Output of a DFT surrogate for materials that may not exist (not simulated directly)

ML-r²SCAN gives the silicon–nitrogen anti-site defect pair in Ga<sub>5</sub>Si<sub>3</sub>N in P6<sub>3</sub>mc (charge: 0) a formation energy of a close antisite pair of 1.77 eV.

ML-r²SCAN gives the iron–lanthanum anti-site defect pair in Fe<sub>4</sub>La intermetallic in I4/m (charge: 0) a formation energy of a close antisite pair of 3.41 eV.

ML-r²SCAN gives the carbon–chromium anti-site defect pair in calcium chromium manganese carbide (CaCrMnC<sub>2</sub>) in I-4m2 (charge: 0) a formation energy of a close antisite pair of 4.15 eV.

ML-r²SCAN gives the aluminum–tantalum anti-site defect pair in tantalum aluminum silicide (Ta<sub>3</sub>AlSi<sub>2</sub>) in P6<sub>3</sub>/mmc (charge: 0) a formation energy of a close antisite pair of 2.27 eV.